Formula  Space group  Method  Lowest plasmon [eV]
orthorhombic Pd₂GaAl  Pmma  ML-r2SCAN meta-GGA  17.0
tetragonal Hg₆InSc  P4/mmm  ML-r2SCAN meta-GGA  9.3
Ca2Ag2In3  C2/m  ML-r2SCAN meta-GGA  10.9
orthorhombic Ca₃Pt₂Al₂  Pbcm  ML-r2SCAN meta-GGA  12.0
orthorhombic CaLa₃Zn₃  Cmmm  ML-r2SCAN meta-GGA  11.3
tetragonal In₈Ir  I4/mmm  ML-r2SCAN meta-GGA  11.8
orthorhombic Sc₃Sr₄Al₄  Immm  ML-r2SCAN meta-GGA  11.2
tetragonal Mg₂RhAl₂  I4/mmm  ML-r2SCAN meta-GGA  15.2
hexagonal Ca₂PtZn₃  P6₃/mmc  ML-r2SCAN meta-GGA  11.9
orthorhombic Sr₅ZnNi₂Sn₇Pd₂  Amm2  ML-r2SCAN meta-GGA  12.2
rhombohedral HfNbMn₄  R3m  ML-r2SCAN meta-GGA  15.2
orthorhombic Ca₁₀Mn₆Al₁₂Ga₈Ni₉S₁₀  Cmmm  ML-r2SCAN meta-GGA  15.8
BaSrMgAs  F-43m  ML-r2SCAN meta-GGA  9.5
NiPdSn2  Pmc21  ML-r2SCAN meta-GGA  14.8
tetragonal La₂Zn₃InAl₄  P4̄m2  ML-r2SCAN meta-GGA  13.1
tetragonal AcNb₃Si₃P₃C  P4mm  ML-r2SCAN meta-GGA  18.2
hexagonal Os₃AuAl₃Ge₂  P6̄2m  ML-r2SCAN meta-GGA  20.8
hexagonal Mn₂BrB  P6₃/mmc  ML-r2SCAN meta-GGA  13.5
monoclinic Ti₆Nb₂Ga₇Sn₁₂Au  P2/m  ML-r2SCAN meta-GGA  15.4
CaAgAuAl2  Imm2  ML-r2SCAN meta-GGA  11.3
trigonal Ca₃Fe₁₅Cu₂Pt₈Au₂  P31m  ML-r2SCAN meta-GGA  13.8
Ti2PtSi2  P4/mbm  ML-r2SCAN meta-GGA  19.3
tetragonal BaScSe  P4/nmm  ML-r²SCAN+rVV10  10.0
orthorhombic HfZrP  Pnnm  ML-r2SCAN meta-GGA  18.9
hexagonal Cu₃Ni₄Ge₂B₂  P6̄2m  ML-r2SCAN meta-GGA  18.4
Mo5Sn4  I4/m  ML-r2SCAN meta-GGA  18.8
orthorhombic SrLaPtAu  Amm2  ML-r2SCAN meta-GGA  10.5
hexagonal TiPdGe  P6̄2m  ML-r2SCAN meta-GGA  17.3
hexagonal Hf₅GaCa₃  P6₃/mcm  ML-r2SCAN meta-GGA  12.9
tetragonal Hf₇Au₃N₂  I4/mcm  ML-r2SCAN meta-GGA  14.8
TiPdZn11  C2/m  ML-r2SCAN meta-GGA  13.0
tetragonal Ni₃Ga₂  P4̄2₁m  ML-r2SCAN meta-GGA  16.6